Neural-network predictions for possibly hypothetical materials (not calculations)

We ran ML-r2SCAN+rVV10 on BaSrAu2P2 in P-3m1 and found that its cohesive energy per atom is 4.22 eV/atom.
When monoclinic Th7Hf2Mg3Li12N18 in Cm is calculated with ML-r²SCAN, the cohesive energy per atom is 5.25 eV/atom.
We ran ML-r2SCAN+rVV10 on monoclinic Cu2BaF5 in C2/m and found that its cohesive energy per atom is 4.45 eV/atom.
We ran ML-r²SCAN on Cs3YV2O8 in P-3m1 and found that its cohesive energy per atom is 5.52 eV/atom.
We ran ML-r²SCAN on hexagonal Bi2CoSc6 in P-62m and found that its cohesive energy per atom is 4.23 eV/atom.
We ran ML-r²SCAN on trigonal TaInTe2 in P-3m1 and found that its cohesive energy per atom is 3.97 eV/atom.
When orthorhombic HfMg2S4 in Cmmm is calculated with ML-r2SCAN+rVV10, the cohesive energy per atom is 4.94 eV/atom.
When orthorhombic Os3Nb13 in Amm2 is calculated with ML-r²SCAN, the cohesive energy per atom is 6.94 eV/atom.
We ran ML-r²SCAN on rhombohedral Rb2MgSe2O6 in R-3m and found that its cohesive energy per atom is 3.98 eV/atom.
When Na4Mo4N7 in R3m is calculated with ML-r²SCAN, the cohesive energy per atom is 4.61 eV/atom.
When AgZn3Br7 in C2/m is calculated with ML-r2SCAN+rVV10, the cohesive energy per atom is 2.51 eV/atom.
We ran ML-r2SCAN+rVV10 on trigonal ZnGeS2 in P3m1 and found that its cohesive energy per atom is 3.52 eV/atom.
We ran ML-r²SCAN on cubic Zr6N7 in Im-3m and found that its cohesive energy per atom is 7.03 eV/atom.
When trigonal Zn8Nb3TiB8C4 in P3m1 is calculated with ML-r²SCAN, the cohesive energy per atom is 5.17 eV/atom.
When La2Cu6P5 in I4/mmm is calculated with ML-r²SCAN, the cohesive energy per atom is 4.36 eV/atom.
We ran ML-r²SCAN on cubic AlLaBaGeO6 in F-43m and found that its cohesive energy per atom is 6.02 eV/atom.
When tetragonal Ag2PdCoLa in P4/nmm is calculated with ML-r²SCAN, the cohesive energy per atom is 3.91 eV/atom.
When cubic Rb4Ge3Si16B4 in P-43n is calculated with ML-r²SCAN, the cohesive energy per atom is 4.29 eV/atom.
When tetragonal Al3Ir12Sc in P4/mmm is calculated with ML-r²SCAN, the cohesive energy per atom is 6.74 eV/atom.
When trigonal Ga2MgC2 in P-3m1 is calculated with ML-r²SCAN, the cohesive energy per atom is 4.34 eV/atom.
We ran ML-r²SCAN on tetragonal Rh2Cu in I4_1/amd and found that its cohesive energy per atom is 4.90 eV/atom.
When SrCa2Y3Si9 in Cmcm is calculated with ML-r²SCAN, the cohesive energy per atom is 4.59 eV/atom.
When Pd2TaSe4 in C2/m is calculated with ML-r²SCAN, the cohesive energy per atom is 4.31 eV/atom.
When triclinic SrFe4O4 in P1 is calculated with ML-r2SCAN+rVV10, the cohesive energy per atom is 5.17 eV/atom.
We ran ML-r²SCAN on orthorhombic Hg4TeS3 in Pmn2_1 and found that its cohesive energy per atom is 1.84 eV/atom.
When NiIn2 in I4/mmm is calculated with ML-r²SCAN, the cohesive energy per atom is 3.29 eV/atom.
When tetragonal Ga4CuNi in P4/mmm is calculated with ML-r²SCAN, the cohesive energy per atom is 3.52 eV/atom.
When trigonal Zr2PuAg2S6 in P-31m is calculated with ML-r²SCAN, the cohesive energy per atom is 4.92 eV/atom.
When trigonal SnSeS in P3m1 is calculated with ML-r²SCAN, the cohesive energy per atom is 3.39 eV/atom.
We ran ML-r²SCAN on Tm2BeO4 in Pnma and found that its cohesive energy per atom is 6.99 eV/atom.
We ran ML-r²SCAN on orthorhombic CoMg2CuN2 in Pmmm and found that its cohesive energy per atom is 4.00 eV/atom.
We ran ML-r²SCAN on Ca8PtIn2 in P6/mmm and found that its cohesive energy per atom is 2.92 eV/atom.